# ML estimates

Crystal & Method & Remark & Mass per unit volume [g/cm^3] \\
\hline
glassy zinc tellurium gallium oxide (Te/(Zn+Te+Ga) = 0.2, Ga/(Zn+Te+Ga) = 0.08) & ML-r²SCAN+rVV10 & a learned potential made the glass & 5.56 \\
glassy Si-Bi-Te (29 at.% Bi and 29 at.% Te, balance Si) & ML-r²SCAN+rVV10 & a learned potential made the glass & 5.32 \\
melt-quenched amorphous Co-Fe-Ni (43 at.% Fe and 6 at.% Ni, balance Co) & ML-r²SCAN & a learned potential made the glass & 8.30 \\
glassy S-Si-Sb (31 at.% Si and 29 at.% Sb, balance S) & ML-r²SCAN+rVV10 & a learned potential made the glass & 3.28 \\
glassy Se-Te-As (33 at.% Te and 16 at.% As, balance Se) & ML-r²SCAN+rVV10 & a learned potential made the glass & 4.92 \\
glassy zirconium lanthanum hafnium oxide (La/(Zr+La+Hf) = 0.33, Hf/(Zr+La+Hf) = 0.12) & ML-r²SCAN+rVV10 & a learned potential made the glass & 6.20 \\
melt-quenched amorphous Zr-Cr-Co (45 at.% Cr and 9 at.% Co, balance Zr) & ML-r²SCAN & a learned potential made the glass & 6.62 \\
amorphous Nb94La6 & ML-r²SCAN & a learned potential made the glass & 8.12 \\
glassy indium hafnium zinc tin oxide (Hf/(In+Hf+Zn+Sn) = 0.24, Zn/(In+Hf+Zn+Sn) = 0.22, Sn/(In+Hf+Zn+Sn) = 0.05) & ML-r²SCAN+rVV10 & a learned potential made the glass & 7.35 \\
glassy phosphorus tin oxide (Sn/(P+Sn) = 0.37) & ML-r²SCAN+rVV10 & a learned potential made the glass & 3.81 \\
melt-quenched amorphous Cu-Y (23 at.% Y, balance Cu) & ML-r²SCAN & a learned potential made the glass & 7.27 \\
glassy magnesium zinc germanium aluminum oxide (Zn/(Mg+Zn+Ge+Al) = 0.29, Ge/(Mg+Zn+Ge+Al) = 0.22, Al/(Mg+Zn+Ge+Al) = 0.19) & ML-r²SCAN+rVV10 & a learned potential made the glass & 4.12 \\
glassy Se-Ge-Sn-W (19 at.% Ge, 17 at.% Sn and 16 at.% W, balance Se) & ML-r²SCAN+rVV10 & a learned potential made the glass & 6.16 \\
amorphous Sn30In27Zn24W19 oxide & ML-r²SCAN+rVV10 & a learned potential made the glass & 6.62 \\
melt-quenched amorphous Fe-W-C-Co (9 at.% W, 8 at.% C and 6 at.% Co, balance Fe) & ML-r²SCAN & a learned potential made the glass & 9.03 \\
glassy IGZO (In:Ga:Zn = 65:21:14) & ML-r²SCAN+rVV10 & a learned potential made the glass & 6.44 \\